At the ML-r2SCAN meta-GGA level, orthorhombic VRhO (Pnma, #62) shows a shear modulus of 82 GPa.